Estimates, from a fitted model

Each compound, then its ML-estimated bandgap [electron-volts]
Bi$_{0.93}$Dy$_{0.07}$VO$_4$ = 2.64
EuCu$_2$GeO$_4$ = 2.13
orthorhombic CoClB$_6$ (#64) = 1.92
Ba1.7Ca0.3V2O7 = 3.02
Na2Se4SiCd = 2.72
SmTi$_{0.9}$Te$_{0.1}$O$_3$ = 1.87
Na0.01Ni0.99O = 3.85
Pr(ErS$_2$)$_3$ = 2.29
WSe$_{1.6}$Te$_{0.4}$ = 1.46
KIn(IO$_3$)$_4$ = 4.17
BiP3Pb2.91Sr0.09O12 = 3.76
Cu$_3$O$_4$In = 1.42
Bi$_2$Tl$_3$S$_9$ = 1.23
KMgB5O9 = 5.95
Pb0.94Ag0.06Se = 0.30
monoclinic CaO$_3$Tl (#15) = 2.45
Cs$_2$Sn$_3$CdO$_8$ = 3.37
GaAgTeSe = 1.44
AgRhW$_2$O$_8$ = 1.99
Ag$_{1.6}$Na$_{0.4}$WO$_4$ = 3.05
KGe$_2$As$_3$ = 0.98
Cd$_2$YVO$_6$ = 3.09
Li5NbO5 = 4.68
Sr$_{0.9}$Nd$_{0.1}$CoO$_3$ = 0.79
Ba$_2$YbBi$_2$ = 0.35
gallium vanadate = 3.03
Rb$_2$Cd(GeO$_3$)$_2$ = 4.07
SrGeTe4Ag2 = 0.83
Bi(InSe$_2$)$_3$ = 1.18
HoSe$_{0.98}$Te$_{0.02}$O$_3$ = 4.38
TiCo0.05Zn0.95O3 = 3.12
Ba$_2$ZnO$_2$Ag$_2$Te$_2$ = 1.58